Machine-learning estimates, not calculations

compound, space group, case, functional, result
beta-gallium oxide, -, K interstitial defect complexed with Cd replacing Ga, ML-estimated HSE06, pairing energy for (Cd(Ga)–K(i))^0 formed from Cd(Ga)^1- + K(i)^1+ (> 0 is attractive) 0.63 eV
h-BN, P63/mmc, Mo on B's site next to interstitial F, ML-HSE06, pairing energy for (Mo(B)–F(i))^1- formed from Mo(B)^0 + F(i)^1- (> 0 is attractive) 1.31 eV
beta-silicon nitride, -, Sr replacing Si complexed with Na replacing Si, ML-predicted HSE06, pairing energy for Fermi energy at the conduction band edge (> 0 is attractive) -3.96 eV
zinc-blende GaAs, F-43m, Se on As's site next to a vacancy of As, ML-predicted HSE06, pairing energy for neutral pair from neutral constituents (> 0 is attractive) 1.3 eV
polar orthorhombic hafnium oxide, "Pca21, orthorhombic", H interstitial defect complexed with Nb replacing Hf, surrogate HSE06, pairing energy for (Nb(Hf)–H(i))^1- formed from Nb(Hf)^0 + H(i)^1- (> 0 is attractive) 0.37 eV
tetragonal rutile tin dioxide, -, P replacing O complexed with N replacing O, estimated HSE06, pairing energy for (N(O)–P(O))^0 formed from N(O)^0 + P(O)^0 (> 0 is attractive) 1.14 eV
α-alumina, -, Nb replacing Al complexed with C replacing O, estimated HSE06, pairing energy for Fermi energy at mid-gap (> 0 is attractive) 2.69 eV
zinc-blende ZnSe, F-43m, Mg on Zn's site next to interstitial C, ML-estimated HSE06, pairing energy for Fermi energy at the conduction band edge (> 0 is attractive) 0.3 eV
IGZO (InGaZnO4), "P2/m, monoclinic", "Sn replacing Ga complexed with Se replacing O, long-range-ordered alloy", surrogate HSE06, pairing energy for Fermi energy at the valence band edge (> 0 is attractive) -1.46 eV
alpha-quartz SiO2, P3221, Cu on Si's site next to F on O's site, ML-predicted HSE06, pairing energy for (Cu(Si)–F(O))^0 formed from Cu(Si)^1- + F(O)^1+ (> 0 is attractive) 2.92 eV
HZO (HfZrO4), "Pc, monoclinic", "Mg replacing Hf complexed with B replacing Hf, long-range-ordered alloy", ML-predicted HSE06, pairing energy for Fermi energy at mid-gap (> 0 is attractive) 0.08 eV
cubic yttrium oxide, -, Si replacing Y complexed with S replacing O, surrogate HSE06, pairing energy for (S(O)–Si(Y))^3+ formed from S(O)^2+ + Si(Y)^1+ (> 0 is attractive) 1.36 eV
monoclinic zirconia, -, S replacing O complexed with Al replacing Zr, ML-HSE06, pairing energy for Fermi energy at the conduction band edge (> 0 is attractive) 1.2 eV
wurtzite aluminum nitride, -, Mn replacing Al complexed with Hf replacing Al, estimated HSE06, pairing energy for (Hf(Al)–Mn(Al))^3+ formed from Hf(Al)^1+ + Mn(Al)^2+ (> 0 is attractive) -1.06 eV
wurtzite zinc oxide, -, Sb replacing Zn complexed with Ga replacing Zn, ML-HSE06, pairing energy for neutral pair from neutral constituents (> 0 is attractive) -0.4 eV
zinc-blende ZnTe, -, Cu interstitial defect complexed with N replacing Te, ML-HSE06, pairing energy for neutral pair from neutral constituents (> 0 is attractive) 2.86 eV